Calculated results with some random noise added

With approximate HSE06, we obtain for a complex of sulfur in place of one oxygen atom and an extra, interstitial oxygen atom in monoclinic HfO2 (P21/c) (remark: S_O–O_i(0) has rearranged away from the named sites) an association energy for S_O(0) + O_i(0) → S_O–O_i(0) of 2.45 eV.